Estimated by a model fitted to DFT

formula	symmetry	case	theory	result
SiC	P63mc	interstitial Ti atoms [0], 4H	ML-predicted HSE06	kinetic barrier to long-range diffusion 2.67 eV
Ge	-	interstitial Sb atoms with charge +2, diamond-cubic	surrogate HSE06	migration barrier 1.04 eV
diamond	-	Co(C) diffusing via V(C) in charge state +1	estimated HSE06	migration barrier 7.78 eV
TaC	Fm-3m	substitutional Ba on the C sublattice diffusing with a C vacancy, rock-salt	ML-estimated r2SCAN	migration enthalpy 4.52 eV
Y2O3	Ia-3	interstitial Co atoms [+2], bixbyite	ML-estimated HSE06	kinetic barrier to long-range diffusion 1.23 eV
Al2O3	C2/m	Mo in interstitial configuration [+1], θ-phase	ML-estimated HSE06	migration barrier 0.65 eV
GaP	F-43m	interstitial Mo diffusion, zinc-blende, charge +2	estimated HSE06	migration barrier 1.33 eV
La2O3	-	Co_int, q = -1, hexagonal	ML-predicted r2SCAN	energy barrier for diffusion (excluding formation) 0.75 eV
Mo	-	Zn_Mo + V_Mo complex, bcc	estimated r2SCAN	energy barrier for diffusion (excluding formation) 1.5 eV
GeO2	-	Te_O-V_O pair, q = +2, α-quartz	surrogate r2SCAN	migration barrier 3.13 eV
garnet Y3Al5O12	-	diffusing Sn interstitials in the 0 charge state	ML-estimated r2SCAN	kinetic barrier to long-range diffusion 0.63 eV
TiSi2	Fddd	Ta on Si moving with a neighbouring V_Si, C54	ML-r2SCAN	migration barrier 1.62 eV
YF3	Pnma	interstitial Co atoms in the +1 charge state, orthorhombic	surrogate HSE06	migration barrier 1.32 eV
GaSb	-	Mo_int in the +1 charge state, zinc-blende	ML-r2SCAN	kinetic barrier to long-range diffusion 0.93 eV
ZnS	F-43m	vacancy-mediated Ni diffusion, zinc-blende, on Zn's site, paired with a vacancy of Zn, charge 0	ML-HSE06	migration energy 1.61 eV
YOF	R-3m	Ru(i) with charge +1, rhombohedral	surrogate r2SCAN	activation energy for migration 1.98 eV